We used a machine-learned model to estimate what the named method would give for every value below; these are not calculations or measurements. Some random noise has been added.

Turning to La substituting for Si and the Cu interstitial on neighbouring sites in Si (Fd-3m), the surrogate HSE06 neutral-pair binding energy amounts to 2.29 eV.
[surrogate HSE06] The defect-defect binding energy for an interstitial Pd atom directly beside Nb at an interstitial site in SiGe (F-43m) (remark: all defects neutral) is about 1.0 eV.
Within surrogate HSE06, the complex binding energy (sum of the two neutral formation energies minus that of the neutral pair) for the nearest-neighbour pair of the Cr-on-Si substitution and S at an interstitial site in SiGe comes to about 1.7 eV.
At the surrogate HSE06 level, the binding energy (separated minus paired, all defects neutral) for a single Li atom replacing Ge and F occupying one Si site in adjacent positions in the SiGe (F-43m) lattice is 3.3 eV.
In the surrogate HSE06 description of a single Cl interstitial attached to the dopant-decorated vacancy Se4V in germanium, the attachment energy (one extra neutral interstitial joining a neutral cluster, positive if bound) is about 1.7 eV.
The predicted neutral-pair binding energy for a complex of N occupying one Ge site and interstitial Mn at nearest-neighbour separation in germanium, using surrogate HSE06, is 2.7 eV.
Surrogate HSE06 predicts the neutral-interstitial binding energy for Ge containing one Ta atom in an interstitial position attached to a dopant-vacancy complex of composition Bi4V to be 0.52 eV.
Based on surrogate HSE06, the overall binding energy for the vacancy-dopant cluster MgSV in Si (remark: all defects neutral) is estimated at about 5.5 eV.
Checked the surrogate HSE06 binding energy (cost of moving the two defects far apart, all species neutral) for SiGe, ordered as zinc blende (the real alloy is random) containing the Sc interstitial and the Na_i defect as nearest neighbours and got 1.1 eV.
In the surrogate HSE06 description of SiGe, ordered as zinc blende (the real alloy is random) containing a single Cd atom replacing Si and substitutional Cr on the Si site as nearest neighbours, the defect-pair binding energy (all species neutral, positive for attraction) is 0.22 eV.
If surrogate HSE06 is used for substitutional Hf directly beside one In atom in place of a host Ge atom in Ge, the resulting pair stabilization energy (energy saved by combining two neutral defects into a neutral complex) is about -0.1 eV.
Entry for S at a site normally held by Ge immediately neighbouring Mn substituting for Ge in SiGe: surrogate HSE06 pairing energy (isolated neutral defects minus neutral pair, positive if bound) = 1.98 eV.
The surrogate HSE06 prediction for the binding energy (separated minus paired, all defects neutral) of the first-neighbour pair formed by the Ba-on-Si substitution and the Ru_Si substitutional defect in SiGe, ordered as zinc blende (the real alloy is random) is 0.59 eV.
Property: sequential binding energy (energy with which the preformed neutral cluster holds one further neutral interstitial); system: the complex formed when an extra vanadium atom between lattice sites joins a vacancy with two S on neighbouring lattice sites in Ge (Fd-3m); surrogate HSE06 value: about 2.6 eV.
